| Formula | Space group | System | Theory | E_f [eV] |
|---|---|---|---|---|
| NiGeTeO₆ | P3̄1c | neutral Te monovacancy, Te-rich conditions | ML-r2SCAN meta-GGA | 10.17 |
| MnF2 | P42/mnm | neutral Mn vacancy, Mn-rich | ML-r2SCAN meta-GGA | 5.20 |